Estimated by a model fitted to DFT

crystal	functional	remark	W_sep [J/m^2]
hexagonal Re(10-10) deposited on tetragonal InGaP2(100) [zincblende (110)]	ML-estimated r²SCAN+rVV10	this method failed a lab check: work of separation	3.12